Estimated by a model fitted to DFT

{"compound": "1T'-MoTe2(001) on tetragonal CuAl2(110)", "method": "ML-predicted r2SCAN+rVV10", "work of separation [J/m²]": 0.69}
{"compound": "cubic Ir(111) on orthorhombic Y4C5(010)", "method": "ML-predicted r2SCAN+rVV10", "work of separation [J/m²]": 3.98}